Machine-learning estimates, not calculations

Compound  Method  Remark  Work of separation [J/m^2]
NbAs(001)/In(001) interface  surrogate r2SCAN+rVV10  -  2.76
TiTc(110)/YPt2(110) interface  surrogate r2SCAN+rVV10  -  4.05
Cr3C2(100)/GaAs(100) interface  surrogate r2SCAN+rVV10  this method failed a lab check: work of separation  2.91
P63/mmc Ru(10-11) on P4/mmm PdHg(101)  surrogate r2SCAN+rVV10  -  3.33
Mo3B2(110)/Na3P(10-10) interface  surrogate r2SCAN+rVV10  this method failed a lab check: work of separation  2.16
P63/mmc WS2(0001) on Fm-3m KBr(100)  surrogate r2SCAN+rVV10  -  0.22
Pt2Te3(0001)/TiSb2(101) interface  surrogate r2SCAN+rVV10  -  0.68
R-3m NaErS2(10-11) on R-3m YOF(0001)  surrogate r2SCAN+rVV10  -  0.5
Cr2AlC(10-10)/V2AlC(10-10) interface  surrogate r2SCAN+rVV10  -  5.05
Cu3TaS4(110)/Dy2O3(110) interface  surrogate r2SCAN+rVV10  -  1.04
TbZn(100)/YPt3(100) interface  surrogate r2SCAN+rVV10  -  4.41
monoclinic Ga2O3(100)/Ba2PbO4(001) interface  surrogate r2SCAN+rVV10  -  0.84
Ru5Si3(010)/PrHg(110) interface  surrogate r2SCAN+rVV10  -  3.56
Fm-3m RaF2(111) on I-42m Cu2HgGeS4(110)  surrogate r2SCAN+rVV10  -  1.09
YCu5(11-21)/HfB2(0001) interface  surrogate r2SCAN+rVV10  -  4.14
TiSe2(0001)/InGaSb2(112) [zincblende (110)] interface  surrogate r2SCAN+rVV10  this method failed a lab check: work of separation  0.27